## zinc-blende PdH (110)
ML-r²SCAN results
surface energy: 0.8 J/m^2

## Cu2ZnSe3 (Cc), (11-1) surface
ML-r²SCAN results
surface energy: 0.4 J/m^2